formula, symmetry, functional, result
Mg4Rh2InAl, P-6m2, ML-r²SCAN, reflectance (dip in reflectance) 48 %
ScTa₂Ti₄Sn₂Ir₁₅, Pbam, ML-r²SCAN, reflectance (450 nm) 57 %
CsRb₂PuS₅, Immm, ML-r²SCAN shifted to the HSE06 gap, estimated onset above band gap 0.11 eV
MgNiSiO₄ olivine, -, ML-r²SCAN+U, hole density of states mass 8 m_e